ML-r2SCAN predicts that Ho2Tb5GaB2 (P4/mbm) has a reflectance at 633 nm of 52.0 %. ML-r2SCAN predicts that ErCrZn4 (F-43m) has a reflectance at 633 nm of 57.9 %. ML-r2SCAN predicts that Y3Mg3Au2Pt (P-62m) has a reflectance at 633 nm of 61.6 %. ML-r2SCAN predicts that calcium rhodium hydride (Ca<sub>4</sub>Rh<sub>3</sub>H<sub>12</sub>) (Im-3m, cubic) has a reflectance at 633 nm of 59.8 %. ML-r2SCAN gives intermetallic SrPt<sub>3</sub>Bi<sub>2</sub> (C2/m, monoclinic) a reflectance at 633 nm of 55.6 %. ML-r2SCAN gives intermetallic Sc<sub>2</sub>TiGa<sub>5</sub> (Pbam, orthorhombic) a reflectance at 633 nm of 57.6 %. ML-r2SCAN gives intermetallic LaIr<sub>2</sub>In<sub>3</sub> (P6/mmm, hexagonal) a reflectance at 633 nm of 48.1 %. ML-r2SCAN predicts that intermetallic SrLaAuZn (F-43m, cubic) has a reflectance at 633 nm of 58.3 %. ML-r2SCAN gives intermetallic LaMg<sub>8</sub>Co<sub>4</sub> (I4/mmm, tetragonal) a reflectance at 633 nm of 58.3 %. ML-r2SCAN predicts that intermetallic Sc<sub>2</sub>Ir<sub>7</sub>Al<sub>12</sub> (P-6, hexagonal) has a reflectance at 633 nm of 50.5 %. ML-r2SCAN predicts that zirconium manganese antimonide (ZrMnSb<sub>2</sub>) (Pnma, orthorhombic) has a reflectance at 633 nm of 49.2 %. ML-r2SCAN gives Ba3Pt2Zn3 (Cmcm) a reflectance at 633 nm of 53.1 %. ML-r2SCAN predicts that Pd<sub>4</sub>Y<sub>2</sub>GeP<sub>3</sub> (P-4m2, tetragonal) has a reflectance at 633 nm of 47.5 %. ML-r2SCAN gives Se<sub>2</sub>TiGa (Fm-3m, cubic) a reflectance at 633 nm of 36.7 %. ML-r2SCAN gives intermetallic BaAg<sub>3</sub>Ga (P-1, triclinic) a reflectance at 633 nm of 63.9 %. ML-r2SCAN+rVV10 predicts that PtTa<sub>2</sub>Se<sub>4</sub>S<sub>2</sub> (C2/m, monoclinic) has a reflectance at 633 nm of 32.4 %. ML-r2SCAN gives Y3PdGe3Si2 (P-62m) a reflectance at 633 nm of 55.0 %. ML-r2SCAN gives InAsTe<sub>3</sub> (Cm, monoclinic) a reflectance at 633 nm of 54.3 %. ML-r2SCAN gives intermetallic Ba<sub>3</sub>Zr<sub>26</sub>ScIr<sub>8</sub> (Cmc2<sub>1</sub>, orthorhombic) a reflectance at 633 nm of 54.9 %. ML-r2SCAN gives intermetallic YAuAl<sub>2</sub> (R3m, rhombohedral) a reflectance at 633 nm of 54.8 %. ML-r2SCAN gives intermetallic ScZrCu<sub>10</sub> (Pmmm, orthorhombic) a reflectance at 633 nm of 61.8 %. ML-r2SCAN gives SnNb<sub>2</sub>TaSc<sub>2</sub>La<sub>6</sub> (Pc, monoclinic) a reflectance at 633 nm of 60.3 %. ML-r2SCAN predicts that intermetallic Mn<sub>2</sub>Pt<sub>5</sub>Ga (Cmmm, orthorhombic) has a reflectance at 633 nm of 58.8 %. ML-r2SCAN gives intermetallic ZrIrIn<sub>6</sub> (P4/mmm, tetragonal) a reflectance at 633 nm of 58.2 %. ML-r2SCAN gives SrCa2PdGd6B2 (R-3m) a reflectance at 633 nm of 52.2 %. ML-r2SCAN predicts that intermetallic Cu<sub>2</sub>LaZn<sub>4</sub> (Immm, orthorhombic) has a reflectance at 633 nm of 67.1 %. ML-r2SCAN predicts that intermetallic GdNiIn<sub>2</sub> (Cmcm, orthorhombic) has a reflectance at 633 nm of 53.3 %. ML-r2SCAN gives Ti3TeN (R-3) a reflectance at 633 nm of 51.9 %. ML-r2SCAN predicts that intermetallic Sm<sub>2</sub>Au<sub>3</sub>Zn<sub>6</sub> (P-62m, hexagonal) has a reflectance at 633 nm of 69.7 %. ML-r2SCAN predicts that intermetallic Ru<sub>2</sub>Ga (Pnma, orthorhombic) has a reflectance at 633 nm of 64.5 %. ML-r2SCAN gives Ba2Y2Al2Ag3O3 (R-3m) a reflectance at 633 nm of 49.1 %. ML-r2SCAN predicts that intermetallic Co<sub>2</sub>ZrAl (Fm-3m, cubic) has a reflectance at 633 nm of 45.2 %.